Values estimated by a neural network (not simulated directly)

Calculations on Ge replacing Al in chalcopyrite copper aluminum telluride with ML-DD-RSH-CAM (remark: further charges may be stable) yield a transition level ε(1+/0) measured from the VBM of 1.1 eV.

Calculations on SrAl4V3CoOs21 in No. 143 with ML-DFT-r2SCAN yield a bulk elastic modulus of 274 GPa.

With ML-DFT-r2SCAN, we obtain for a neutral La vacancy in La6As5 in C2/m (La-rich) an E_form of 3.1 eV.

Calculations on the Ti2Zn17 (0001) surface in No. 166 with ML-RPBE yield a RPBE ΔE_ads(*O) of -0.6 eV.

Calculations on monolayer MoSe2 on IrO2(110) with ML-r2SCAN+rVV10 yield an unrelaxed interfacial cleavage energy of 0.5 J m-2.

Calculations on ZrSi10Mo3Pd in No. 123 with ML-DFT-r2SCAN yield a predicted bandgap energy of 0.0 eV.

Calculations on the Cs4CdBi2 (10-14) surface in No. 166 (from the bulk band edges) with ML-DFT-HSE06 yield an IP of 2.6 eV.

Calculations on the graphite/1L-phosphorene contact with ML-r2SCAN+rVV10 yield an unrelaxed interfacial cleavage energy of 0.3 J m-2.

With ML-r2SCAN+rVV10 with HSE06 band edges, we obtain for K(110) deposited on baddeleyite-type ZrO2(001) a barrier height Φ_Bn of 0.5 eV.

With ML-DFT-r2SCAN, we obtain for the interchange of one B atom and one In atom in InBP2 in No. 122 (charge: 0) a formation energy of a pair of neighbouring anti-site defects of 2.4 eV.

With ML-DFT-r2SCAN, we obtain for the Cs2Li3GaS4 (101) surface in No. 72 an IP of 4.4 eV.

With ML-DFT-r2SCAN, we obtain for the Ag2CuPS4 (110) surface in No. 31 an IP of 5.3 eV.